Estimated by a model fitted to DFT

When a complex of a Nb dopant on a Ga site and a Li interstitial in gallium(III) nitride is calculated with surrogate hybrid DFT (HSE06), the E_bind (Nb_Ga^{••} + Li_i^{•} -> (Nb_Ga–Li_i)^{•••}, energy cost of separating the pair) is -0.79 eV.
We ran ML-estimated hybrid DFT (HSE06) on a complex of a Na dopant on a Ga site and a Zr dopant on a Ga site in monoclinic gallium(III) oxide and found that its E_bind (Na_Ga′ + Zr_Ga^{•} -> (Na_Ga–Zr_Ga)^{×}, energy cost of separating the pair) is 0.67 eV.
We ran ML-hybrid DFT (HSE06) on Mn on Al's site next to interstitial H in wurtzite AlN in P63mc and found that its E_bind (neutral pair from neutral constituents, energy cost of separating the pair) is 3.09 eV.
When a complex of a Pt dopant on a Si site and a Zn dopant on a C site in 4H-silicon carbide is calculated with ML-hybrid DFT (HSE06), the E_bind (Pt_Si^{×} + Zn_C^{•} -> (Pt_Si–Zn_C)^{•}, energy cost of separating the pair) is 1.89 eV.
When a complex of an In dopant on an Al site and a Sc dopant on an Al site in corundum (aluminum oxide) is calculated with ML-predicted hybrid DFT (HSE06), the E_bind (Fermi level at the conduction band minimum, energy cost of separating the pair) is 0.48 eV.
We ran ML-estimated hybrid DFT (HSE06) on S on O's site next to interstitial C in α-quartz SiO2 in P3221 and found that its E_bind (Fermi level at the conduction band minimum, energy cost of separating the pair) is 0.99 eV.
When a complex of a La dopant on a Si site and a Si interstitial in orthorhombic disilicon dinitride oxide in Cmc2_1, no. 36 is calculated with estimated hybrid DFT (HSE06), the E_bind (Fermi level at the conduction band minimum, energy cost of separating the pair) is -0.43 eV.
We ran ML-predicted hybrid DFT (HSE06) on Sc on Hf's site next to Zn on Hf's site in HfSiO4 in I41/amd and found that its E_bind (Fermi level in the middle of the gap, energy cost of separating the pair) is -0.6 eV.